Machine-learning estimates, not calculations

{"formula": "Pnma PtSi(100) on F-43m InAs(100)", "xc": "surrogate r2SCAN+rVV10", "remark": "this method failed a lab check: work of separation", "work of separation (WoS) [J m-2]": 1.7}
{"formula": "Fm-3m CoSi2(110) on I4/mmm TiAl3(112)", "xc": "surrogate r2SCAN+rVV10", "work of separation (WoS) [J m-2]": 3.29}
{"formula": "Pb(110) on top of Pr₂O₂Te(101)", "xc": "surrogate r2SCAN+rVV10", "remark": "this method failed a lab check: work of separation", "work of separation (WoS) [J m-2]": 0.55}
{"formula": "CuSe₂(001) on top of ThCu₂P₂(101̄1)", "xc": "surrogate r2SCAN+rVV10", "remark": "this method failed a lab check: work of separation", "work of separation (WoS) [J m-2]": 1.14}
{"formula": "TiSe₂(0001) on top of K₂PtCl₆(111)", "xc": "surrogate r2SCAN+rVV10", "remark": "this method failed a lab check: work of separation", "work of separation (WoS) [J m-2]": 0.26}
{"formula": "HfB₂(112̄0) on top of TaTe₄(100)", "xc": "surrogate r2SCAN+rVV10", "work of separation (WoS) [J m-2]": 1.44}
{"formula": "Pnma Ni2Ge(001) on I-42d SiO2(110)", "xc": "surrogate r2SCAN+rVV10", "remark": "this method failed a lab check: work of separation", "work of separation (WoS) [J m-2]": 1.83}
{"formula": "Ca(111)/La-terminated La₂SiO₅(010) interface", "xc": "surrogate r2SCAN+rVV10", "remark": "this method failed a lab check: a work of adhesion's change between two substrates", "interfacial cleavage energy [J m-2]": 0.91}
{"formula": "Fm-3m Mg2Si(110) on P21/c Sr2B2O5(001)", "xc": "surrogate r2SCAN+rVV10", "work of separation (WoS) [J m-2]": 0.91}
{"formula": "NbO(110) on top of YSe(100)", "xc": "surrogate r2SCAN+rVV10", "work of separation (WoS) [J m-2]": 1.28}
{"formula": "As₂Te₃(201) on top of Li₂Se(110)", "xc": "surrogate r2SCAN+rVV10", "work of separation (WoS) [J m-2]": 0.29}
{"formula": "Ni₂In₃(0001) on top of In(101)", "xc": "surrogate r2SCAN+rVV10", "work of separation (WoS) [J m-2]": 1.62}
{"formula": "Ni₃Sn₄(100) on top of Ag₃Sn(100)", "xc": "surrogate r2SCAN+rVV10", "work of separation (WoS) [J m-2]": 2.1}
{"formula": "ScAl₃(110) on top of Nb₂C(100)", "xc": "surrogate r2SCAN+rVV10", "work of separation (WoS) [J m-2]": 3.62}
{"formula": "I4/mmm In(101) on I4/mcm Ta5Ge3(101)", "xc": "surrogate r2SCAN+rVV10", "work of separation (WoS) [J m-2]": 2.37}
{"formula": "Fm-3m TiC(100) on Cmcm ZrGe2(010)", "xc": "surrogate r2SCAN+rVV10", "work of separation (WoS) [J m-2]": 2.3}